an ML model of the study of a defect (r2SCAN, against HSE06's band edges, with one trapped carrier's self-interaction removed) gives a Sc substitutional on Hf (Sc<sub>Hf</sub>) in HfSr<sub>2</sub>O<sub>4</sub> (P4<sub>2</sub>/ncm, tetragonal) (remark: further charges may be stable) a defect formation energy for a midgap Fermi level, minimized over the allowed atomic chemical potentials of -0.33 eV. ML-r2SCAN+rVV10 with HSE06 band edges predicts that a Ca vacancy (V<sub>Ca</sub>) in CdCaTe<sub>2</sub> (P-4m2, tetragonal) (in the growth that favours it most) (remark: further charges may be stable) has an energy of defect formation with the Fermi level at the gap centre of 1.50 eV. an ML model of the study of a defect (r2SCAN, against HSE06's band edges) gives a Mg substitutional on Al (Mg<sub>Al</sub>) in AlTaO<sub>4</sub> (aluminum tantalate) (Pnc2, orthorhombic) (remark: further charges may be stable) a defect formation energy for a midgap Fermi level, minimized over the allowed atomic chemical potentials of 0.24 eV. an ML model of the study of a defect (r2SCAN+rVV10, against HSE06's band edges) gives interstitial boron (B_i) in tetragonal Al4BiSb3 (I-42m, #121) (remark: further charges may be stable) a defect formation energy for a midgap Fermi level, minimized over the allowed atomic chemical potentials of 3.69 eV. ML-r2SCAN with HSE06 band edges predicts that P on S's site in Cu2HgSiTe2S2 (Fmm2) (in the growth that favours it most) (remark: further charges may be stable) has an energy of defect formation with the Fermi level at the gap centre of 0.83 eV. ML-r2SCAN+rVV10 with HSE06 band edges gives Al on Mg's site in Na2MgSiTe4 (I-42m) (in the growth that favours it most) (remark: further charges may be stable) an energy of defect formation with the Fermi level at the gap centre of 0.31 eV. ML-r2SCAN with HSE06 band edges predicts that an O substitutional on As (O<sub>As</sub>) in ordered Ga<sub>0.875</sub>Al<sub>0.125</sub>As (F-43m, cubic) (in the growth that favours it most) (remark: further charges may be stable) has an energy of defect formation with the Fermi level at the gap centre of 3.80 eV. ML-r2SCAN with HSE06 band edges predicts that a Bi substitutional on Sn (Bi<sub>Sn</sub>) in ordered MgSn<sub>0.5</sub>Ge<sub>0.5</sub>P<sub>2</sub> (I-4, tetragonal) (in the growth that favours it most) (remark: further charges may be stable) has an energy of defect formation with the Fermi level at the gap centre of 1.58 eV. ML-r2SCAN+rVV10 with HSE06 band edges predicts that a Mn substitutional on Si (Mn<sub>Si</sub>) in SiSeS (C2/m, monoclinic) (in the growth that favours it most) (remark: further charges may be stable) has an energy of defect formation with the Fermi level at the gap centre of 1.25 eV. ML-r2SCAN+rVV10 with HSE06 band edges gives a F substitutional on Se (F<sub>Se</sub>) in YLaP<sub>2</sub>Se<sub>6</sub>S<sub>2</sub> (P-1, triclinic) (in the growth that favours it most) (remark: further charges may be stable) an energy of defect formation with the Fermi level at the gap centre of 1.30 eV. ML-r2SCAN with HSE06 band edges gives Ga on Y's site in GaY2N3 (Cc) (in the growth that favours it most) (remark: further charges may be stable) an energy of defect formation with the Fermi level at the gap centre of 1.70 eV. an ML model of the study of a defect (r2SCAN, against HSE06's band edges) gives a Mo substitutional on Al (Mo<sub>Al</sub>) in AlCa<sub>3</sub>Na<sub>3</sub>P<sub>4</sub> (P6<sub>3</sub>mc, hexagonal) (remark: further charges may be stable) a defect formation energy for a midgap Fermi level, minimized over the allowed atomic chemical potentials of 0.99 eV. ML-r2SCAN with HSE06 band edges predicts that a Zn antisite on the Li site (Zn<sub>Li</sub>) in Li<sub>2</sub>ZnSiO<sub>4</sub> (lithium zinc silicate) (I-42m, tetragonal) (in the growth that favours it most) (remark: further charges may be stable) has an energy of defect formation with the Fermi level at the gap centre of -0.15 eV. ML-r2SCAN+rVV10 with HSE06 band edges predicts that a Te vacancy (V<sub>Te</sub>) in Y<sub>2</sub>MgTe<sub>4</sub> (Pnma, orthorhombic) (in the growth that favours it most) (remark: further charges may be stable) has an energy of defect formation with the Fermi level at the gap centre of 1.63 eV. ML-r2SCAN with HSE06 band edges predicts that interstitial O (O<sub>i</sub>) in GdScB<sub>2</sub>O<sub>6</sub> (R-3, rhombohedral) (in the growth that favours it most) (remark: further charges may be stable) has an energy of defect formation with the Fermi level at the gap centre of 1.11 eV. ML-r2SCAN+rVV10 with HSE06 band edges gives N on S's site in Pt3HfS8 (P-3m1) (in the growth that favours it most) (remark: further charges may be stable) an energy of defect formation with the Fermi level at the gap centre of 3.46 eV. an ML model of the study of a defect (r2SCAN+rVV10, against HSE06's band edges) gives an interstitial Ne atom (Ne<sub>i</sub>) in SnZnAg<sub>2</sub>Se<sub>3</sub>S (Cm, monoclinic) (remark: further charges may be stable) a defect formation energy for a midgap Fermi level, minimized over the allowed atomic chemical potentials of 1.10 eV. an ML model of the study of a defect (r2SCAN, against HSE06's band edges) predicts that a P substitutional on O (P<sub>O</sub>) in ZnO (zinc oxide) (P6<sub>3</sub>mc, hexagonal) (remark: further charges may be stable) has a defect formation energy for a midgap Fermi level, minimized over the allowed atomic chemical potentials of 2.73 eV. ML-r2SCAN with HSE06 band edges gives a F substitutional on O (F<sub>O</sub>) in Ca<sub>2</sub>BaSi<sub>3</sub>O<sub>9</sub> (P-1, triclinic) (in the growth that favours it most) (remark: further charges may be stable) an energy of defect formation with the Fermi level at the gap centre of 0.36 eV. ML-r2SCAN+rVV10 with HSE06 band edges gives a Si vacancy (V<sub>Si</sub>) in BiSiTe<sub>3</sub> (P-31m, trigonal) (in the growth that favours it most) (remark: further charges may be stable) an energy of defect formation with the Fermi level at the gap centre of 0.74 eV. ML-r2SCAN with HSE06 band edges gives an interstitial Li atom (Li<sub>i</sub>) in tetragonal zirconium dioxide (in the growth that favours it most) (remark: further charges may be stable) an energy of defect formation with the Fermi level at the gap centre of -0.36 eV. ML-r2SCAN+rVV10 with HSE06 band edges predicts that a Mg vacancy (V<sub>Mg</sub>) in ordered MgTe<sub>0.75</sub>S<sub>0.25</sub> (P-43m, cubic) (in the growth that favours it most) (remark: further charges may be stable) has an energy of defect formation with the Fermi level at the gap centre of 1.73 eV. ML-r2SCAN with HSE06 band edges predicts that O vacancy in Ge(SeO3)2 (P21/c) (in the growth that favours it most) (remark: further charges may be stable) has an energy of defect formation with the Fermi level at the gap centre of 2.00 eV.